| Crystal | Space group | Case | Theory | Result |
|---|---|---|---|---|
| orthorhombic Na3AgO2 (001)/tetragonal CuGaSe2 (110) heterointerface | - | - | ML-r²SCAN+rVV10 with HSE06 band edges | conduction band lineup (film measured from the substrate) 1.28 eV |
| SrSiP | C2 | - | ML-r²SCAN | highest longitudinal piezoelectric constant e 0.22 C/m2 |
| LaYW2O6 | P2_1, No. 4 | - | ML-r²SCAN+U | electron effective mass along c 2.67 m_0 |
| KScZrCl6 | P-31c | - | ML-r²SCAN+rVV10 shifted to the HSE06 gap | absorption threshold for vertical transitions at α = 1 μm⁻¹ 1.64 eV |
| ordered SrPd2Ga1.5Al0.5 | P-4m2, No. 115 | - | ML-r²SCAN | elastic constant C13 82 GPa |
| BaMgMoO5 | P21/c | - | ML-r²SCAN | predicted Eg^dir 3.27 eV |
| ordered MnTe0.75S0.25 | P-6m2, No. 187 | - | ML-r²SCAN | Young modulus 64 GPa |
| indium oxyfluoride | P4_2/m, No. 84 | evaluated at temperature T = 300 K | ML-r²SCAN+U | upper cut-off frequency enclosing 90% of the integrated spectral thermal conductivity κ(ω) 222 cm-1 |
| R-3m LiPb(11-20) on Fm-3m Co2FeGa(110) | - | - | ML-r²SCAN+rVV10 | contact potential difference (CPD) -0.97 eV |
| RbCu7O4 | P4/n | - | ML-r²SCAN | hole effective mass in the ab plane 2.70 m_0 |
| Sc2SnAs | P4/mmm, No. 123 | - | ML-r²SCAN+rVV10 | reflectance R(λ_dip) 41.9 % |
| Gd3AlO | Pm-3m, No. 221 | - | ML-r²SCAN+U | interband part of Im ε(ω) at a photon energy of 2 eV 21.4 |